ML estimates for materials that may not exist (not first-principles results).

* Ti8ON3 in P2/m: ML-HSE06 predicted band gap 0.00 eV
* CuVMoTeO₈ in P1̄, (2 1 2)-oriented surface, from the bulk band edges: ML-HSE06 ionisation energy 7.01 eV
* film of C2/c LaNbO₄ (110) on Pn3̄m Cu₂O (110): ML-r2SCAN+rVV10 with HSE06 band edges ΔEv (LaNbO₄ relative to Cu₂O) -2.42 eV
* TiS on InGaAs2(001): ML-r2SCAN with HSE06 band edges (remark: this method failed a lab check) Ec − EF at the interface -0.03 eV
* a-Ge₀.₂Sb₀.₀₆Te₀.₃₉Se₀.₃₅: ML-r2SCAN+rVV10 (remark: a learned potential made the glass) formation energy E_f -0.06 eV atom⁻¹
* Pt₃Sr/a-HfO₂ gate stack: ML-r2SCAN (remark: a learned potential made the glass) ideal work of separation with unrelaxed surfaces 2.17 J/m²
* Ca4AlFe in F-43m: ML-r2SCAN predicted band gap 0.00 eV
* single-layer MoS₂/VS₂ interface: ML-r2SCAN+rVV10 work of separation without relaxation 0.33 J/m²
* Ga₂AgSn₂Au₃ in Fm3̄m: ML-r2SCAN shear modulus 13.1 GPa
* Gd₃ScTi₄Nb₄O₂₄ in R3: ML-r2SCAN high-frequency relative permittivity 5.51
* SrGe₂Zn₃ in P3̄1c: ML-r2SCAN Drude plasma energy ħΩ_p 2.08 eV
* ScIn₂SbMo₃O₁₅ in R3m: ML-r2SCAN+U shear modulus 25.0 GPa
* Hg₀.₁₂₅Mg₀.₈₇₅S₀.₅₆₂₅Te₀.₄₃₇₅/AlGaSb (Al fraction 0.125) heterojunction on a (001) In₀.₆₂₅Al₀.₃₇₅As substrate: ML-HSE06+SOC (remark: this method failed a lab check) ΔEv (Hg₀.₁₂₅Mg₀.₈₇₅S₀.₅₆₂₅Te₀.₄₃₇₅ relative to Al₀.₁₂₅Ga₀.₈₇₅Sb) -1.61 eV
* F4̄3m ScPdSb (110) covered by Im3̄m V (110): ML-r2SCAN+rVV10 (remark: this method failed a lab check) W_sep 3.24 J/m²
* monolayer WS2 on NiSi2(110): ML-r2SCAN+rVV10 work of separation without relaxation 0.36 J/m²
* AgGeS₄ in C2/c: ML-r2SCAN+rVV10 shear modulus 9.6 GPa
* GaPSb (Sb fraction 0.75)/InGaAs (In fraction 0.5) heterojunction on a (001) InP substrate: ML-HSE06+SOC (remark: this method failed a lab check) ΔEv (GaP₀.₂₅Sb₀.₇₅ relative to In₀.₅Ga₀.₅As) 0.53 eV
* Au₂SiO₃ in Cmcm, single Si ↔ Au site swap, charge: 0: ML-r2SCAN energy required to interchange two atoms on nearby lattice sites 6.79 eV
* β-(Al₀.₇₅In₀.₂₅)₂O₃/β-Ga₂O₃ heterojunction on a (010) β-Al₀.₂₅Ga₁.₇₅O₃ substrate: an ML model of a dielectric-dependent hybrid+SOC (remark: this method failed a lab check) ΔEv (β-Al₁.₅In₀.₅O₃ relative to β-Ga₂O₃) -0.22 eV
* GdSi2 on GaN(0001): ML-r2SCAN interfacial energy σ 0.37 J/m²
* GaAsSb (Sb fraction 0.125)/In₀.₃₇₅Al₀.₅Ga₀.₁₂₅As heterojunction on a (110) GaAs₀.₈₇₅Sb₀.₁₂₅ substrate: ML-HSE06+SOC (remark: this method failed a lab check) ΔEv (GaAs₀.₈₇₅Sb₀.₁₂₅ relative to In₀.₃₇₅Al₀.₅Ga₀.₁₂₅As) 0.31 eV
* Na₂Hf(PO₄)₂ in C2/c, single Na ↔ Hf site swap, charge: 0: ML-r2SCAN energy required to interchange two atoms on nearby lattice sites 1.75 eV
* BeSiAsP in I2₁2₁2₁, As-site F (F(As)): ML-HSE06 (remark: further charges may be stable) transition level ε(+1/0) measured from the VBM 0.74 eV
* film of Pbcn CaNb₂O₆ (110) on P2/c ScNbO₄ (010): ML-r2SCAN+rVV10 with HSE06 band edges ΔEv (CaNb₂O₆ relative to ScNbO₄) -0.04 eV
* beryllium tungstate in P2/c, (0 1 0)-oriented surface: ML-r2SCAN ionisation energy 7.72 eV
* Pm3̄m KZnF₃ (110) covered by P4₂/mnm TaO₂ (100), fit 2: ML-r2SCAN+rVV10 with HSE06 band edges (remark: this method failed a lab check) Ec − EF at the interface 1.20 eV
* BaCa₂(O₂)₃ in C2/c: ML-HSE06 predicted band gap 4.82 eV
* a-Al₀.₁Te₀.₆₆S₀.₂₄: ML-r2SCAN (remark: a learned potential made the glass) static dielectric constant 28.5
* bilayer MnAsS3: ML-r2SCAN+rVV10 (remark: this method failed a lab check) work of separation W_sep 0.275 J/m²
* Sr₂Pb₅Cu₂S₈ in Cccm: ML-r2SCAN hole effective mass mp* 0.70 mₑ
* Y2ThO4IF in P-3m1: ML-r2SCAN shear modulus 34.0 GPa
* SnCF₈ in P4̄2₁m, (1 0 1)-oriented surface, from the bulk band edges: ML-HSE06 ionisation energy 11.59 eV